Machine-learning estimates, not calculations

We ran surrogate r²SCAN+rVV10 on cubic dititanium carbide (100)/tetragonal SmSF(001) (remark: this method failed a lab check: work of separation) and found that its ideal work of separation is 1.93 J m⁻².